## tetragonal ScSbO4 (I-4m2)
ML-r²SCAN, quasi-harmonic to first order results
mean linear thermal expansion at 300 K by r2SCAN: 2.5 10⁻⁶/K

## CaPaMo2O8 (I-4)
ML-r²SCAN results
static dielectric constant: 22.9